Approximate values from a learned model (not simulated directly):

ML-DFT (r2SCAN) run on (111)-oriented SiSr2 surface [Fm-3m, #225] finished: ionization potential = 2.42 eV
ML-DFT (r2SCAN) run on AlGa2O6Sc [R-3, #148] finished: static permittivity = 15.6
ML-GW (G0W0@HSE06) run on Sn2SrTe3 [P-1, #2] finished: predicted band gap = 1.36 eV
ML-r2SCAN+rVV10 run on melt-quenched amorphous SiO2–Bi2O3–Al2O3 (84.4 mol% SiO2, 9.8 mol% Bi2O3, 5.8 mol% Al2O3) (remark: a learned potential made the glass) finished: formation energy = -2.76 eV/atom
ML-DFT (r2SCAN) run on Pd8Cd2Bi [C2/m] finished: energy of formation = -0.28 eV per atom
ML-r2SCAN+rVV10 with HSE06 band edges run on KBr(100) (Fm-3m)/Ba3P4(100) (Fdd2) heterojunction finished: valence offset (film less substrate) = -3.26 eV
ML-DFT (r2SCAN) run on BiK2P3Sn [C2221, #20] finished: bulk modulus = 21.4 GPa
an ML model of a dielectric-dependent hybrid + SOC run on NaTa0.25Nb0.75O3/BaTiO3 (substrate: SrTiO3(001)) (remark: this method failed a lab check) finished: electron barrier from the first layer into the second = 0.10 eV
ML-DFT (r2SCAN) run on Ag3Hg2In3K4Te8 [I-42d, #122] finished: energy of formation = -0.63 eV per atom
ML-HSE06 + SOC run on In0.25Ga0.75N/Al0.8125Ga0.1875N on GaN(0001) (remark: this method failed a lab check) finished: electron barrier from the first layer into the second = 1.66 eV
ML-r2SCAN with HSE06 band edges run on α-Ga2O3(0001)–NiSi2 interface (remark: this method failed a lab check) finished: electron barrier = 0.56 eV
ML-DFT (r2SCAN) run on Ga3Mg2Pd2 [C2/m, #12] finished: plasma frequency = 5.69 eV
ML-DFT (r2SCAN) run on amorphous Nb57Y7Te36 (remark: a learned potential made the glass) finished: static dielectric constant = 19.9
an ML model of a dielectric-dependent hybrid + SOC run on KTaO3/Ba0.5Pb0.5HfO3 (substrate: KTa0.5Nb0.5O3(001)) (remark: this method failed a lab check) finished: hole barrier from the first layer into the second = -0.74 eV
ML-r2SCAN+rVV10 with HSE06 band edges run on Mo2C(101) (Pbcn) contact on AgGaTe2(101) (I-42d) (remark: this method failed a lab check) finished: electron barrier = 0.54 eV
ML-r2SCAN+U run on As4Ca6K5Na5O20 [P1, #1] finished: electronic permittivity = 2.75
ML-r2SCAN+rVV10 run on amorphous Hf35Ta30Ti20Zr15 oxide (remark: a learned potential made the glass) finished: formation energy = -3.41 eV/atom
ML-r2SCAN+rVV10 run on C3H7ClN8 [P-1, #2] finished: predicted band gap = 3.71 eV
ML-r2SCAN+rVV10 run on Ag2S2SeSn [Cmc21, #36], neutral Ag monovacancy, Ag-rich regime finished: defect formation energy = 0.68 eV
ML-DFT (r2SCAN) run on Lu2O5Zr [Cmcm, #63] finished: bulk modulus = 157 GPa
ML-r2SCAN+rVV10 run on amorphous Ge13Si18In7Te62 (remark: a learned potential made the glass) finished: formation energy = -0.01 eV/atom
ML-r2SCAN with HSE06 band edges run on BeSb2Si2 [I-4, #82], Sb monovacancy (remark: further charges may be stable) finished: transition level above valence band (+1/0) = 0.15 eV
ML-DFT (r2SCAN) run on MgInAlS4 [P4122], (110) surface finished: ionization potential = 6.19 eV
ML-r2SCAN+rVV10 with HSE06 band edges run on single-layer SnSe2/Cu(100) interface (remark: this method failed a lab check) finished: electron barrier = 0.14 eV
ML-r2SCAN+rVV10 run on stack of two BaSnF4 monolayers (remark: this method failed a lab check) finished: work of separation = 0.322 J/m²
ML-r2SCAN+U run on YFe3(LaO3)4 [P3121] finished: hole mass = 2.05 m_e
ML-DFT (r2SCAN) run on Ag3Ni4SiSr2 [P-4m2, #115] finished: plasma frequency = 3.52 eV
an ML model of the study of adsorption in HSE06+D4 (starting from r2SCAN's structures) run on (10-1)-oriented Al3Ga2Zr surface [C2/c, #15] finished: adsorption energy of S by HSE06+D4 = -2.00 eV
ML-r2SCAN+rVV10 run on Sb8Se9 [R-3m, #166] (remark: without LO-TO splitting) finished: top optical phonon = 205 cm⁻¹
ML-r2SCAN+rVV10 run on melt-quenched amorphous Bi2O3–Ta2O5 (64 mol% Bi2O3, 36 mol% Ta2O5) (remark: a learned potential made the glass) finished: formation energy = -2.10 eV/atom
ML-DFT (r2SCAN) run on GaN4Sc3 [Pm, #6], Sc–Ga exchange defect, charge: 0 finished: energy to exchange two nearby atoms = 0.16 eV
ML-r2SCAN+rVV10 run on AgGaSSe [Cc, #9] finished: mean electron mass = 0.148 electron masses